Surrogate-model predictions

estimated r2SCAN+rVV10 run on CoGa(110) deposited on BeF2(10-10) (remark: this method failed a lab check: work of separation) finished: W_sep = 0.4 J/m^2
estimated r2SCAN+rVV10 run on HfTe2(0001) deposited on Bi(0001) finished: W_sep = 0.3 J/m^2
estimated r2SCAN+rVV10 run on Ba2HfS4(001) deposited on t-HfO2(001) finished: W_sep = 0.9 J/m^2
estimated r2SCAN+rVV10 run on Fm-3m NbN(100) on P-3m1 Co2AlSi2(11-20) finished: W_sep = 2.2 J/m^2
estimated r2SCAN+rVV10 run on Re(0001)/C(0001) (graphite structure) interface (remark: this method failed its lab check) finished: W_sep = 0.7 J/m^2
estimated r2SCAN+rVV10 run on I41/amd YSi2(101) on R-3 YI3(0001) (remark: this method failed a lab check: work of separation) finished: W_sep = 0.5 J/m^2
estimated r2SCAN+rVV10 run on Pd(111) deposited on MoSi2(110) finished: W_sep = 4.2 J/m^2
estimated r2SCAN+rVV10 run on SrGa4(101) deposited on body-centered cubic W(100) finished: W_sep = 3.8 J/m^2
estimated r2SCAN+rVV10 run on ε-GaSe(0001) deposited on Ag3PS4(010) finished: W_sep = 0.3 J/m^2
estimated r2SCAN+rVV10 run on LiBr(110) deposited on CdZnTe2(100) [zincblende (110)] finished: W_sep = 0.2 J/m^2
estimated r2SCAN+rVV10 run on Pd(110) deposited on GdAlO3(001) (remark: this method failed a lab check: work of separation) finished: W_sep = 1.8 J/m^2
estimated r2SCAN+rVV10 run on Cmcm Zr3AlN(001) on Pbam Y4C5(010) finished: W_sep = 3.1 J/m^2